monolayer WSSe (S side down) on Ag(110) by ML-r2SCAN+rVV10 → unrelaxed work of separation W_sep 0.73 J/m²
lithium(100) on copper(111) by ML-r2SCAN+rVV10 (remark: this method failed a lab check) → W_sep 1.99 J/m²
62.1ZnO–32.6TiO2–5.3Nb2O5 glass (mol%) by ML-r2SCAN with HSE06's shift (remark: a learned potential made the glass; this method failed a lab check) → predicted Tauc gap energy ET 4.00 eV
PbTiO3 (R3m) by ML-r2SCANh → predicted E_gap 3.36 eV
Zr3FeNiN5 (C2/m), (100) face by an ML model of the study of adsorption in HSE06+D4 (starting from r2SCAN+rVV10's structures) → hydrogen adsorption energy E_ads at the HSE06-D4 level -0.63 eV
Ca2BaS3 (P-3m1) by ML-r²SCAN → predicted E_gap 2.50 eV
a-SiO2/(Ga,Sr)Ox/a-HfO2 (Ga:Sr = 50:50 in the interlayer) by ML-r²SCAN (remark: a learned potential made the glass; this method failed a lab check; the HfO2 is largely crystalline) → Vt shift -0.619 V
YAs on AlGaSb2(110) by ML-r²SCAN → specific interfacial energy 0.65 J/m²
CoIrSb6 (C2/m) by ML-r2SCAN+rVV10 → formation energy from the elements -0.26 eV per atom
CaB5O7F3 (Cmc2_1) by ML-r²SCAN → εs 4.89
Ca2MnCrO6 (P21/c), at 300 K by ML-r²SCAN → κ_lat without phonon-isotope scattering 7.5 W/m·K
Y4Ti3GeBiC2 (R-3m), (0001) face by ML-RPBE → ΔE_H (RPBE) -1.00 eV
Fe3CrMo4Si4 (Pm) by ML-r²SCAN → predicted E_gap 0.00 eV
GaP0.0625As0.9375/Al0.75In0.25P interface, strained to Ge (110) by ML-HSE06+SOC (remark: this method failed a lab check) → conduction band offset Ec(In0.25Al0.75P) − Ec(GaAs0.9375P0.0625) 0.00 eV
strontium stannate/Bi0.5La0.5ScO3 interface, strained to La0.5Bi0.5Al0.5Sc0.5O3 (001) by an ML model of a dielectric-dependent hybrid+SOC (remark: this method failed a lab check) → conduction band offset Ec(La0.5Bi0.5ScO3) − Ec(SrSnO3) 0.71 eV
copper(111)/single-layer palladium disulfide contact by ML-r2SCAN+rVV10 → unrelaxed work of separation W_sep 1.29 J/m²
B43H42C15 glass (density 1.580 g/cm³) by ML-r2SCAN+rVV10 (remark: a learned potential made the glass) → energy of formation 0.06 eV per atom
CdMn2TiP3 (P2_1/m) by ML-r2SCAN+rVV10 → predicted E_gap 0.00 eV
ordered Na0.5Li0.5LaTe2 (R-3m), (01-15) face by ML-r2SCAN+rVV10 → surface energy γ 0.46 J/m²
Mg2Si4PPd5 (Cmcm) by ML-r²SCAN → predicted E_gap 0.00 eV
BeTiSbF9 (P-1), temperature: 300 by ML-r²SCAN → direction-averaged phonon thermal conductivity of the isotopically pure crystal at 300 K from the Boltzmann transport equation with r2SCAN 0.91 W/m·K
PbPF7 (P-1) by ML-HSE06 → predicted E_gap 7.32 eV
CeBr (Pnma) by ML-PBEsol+SOC → electron-phonon resistivity at 300 K 121 μΩ cm
NbSi2 on AlAs(110) by ML-r2SCAN with HSE06 band edges (remark: this method failed a lab check) → Schottky barrier to the conduction band 0.86 eV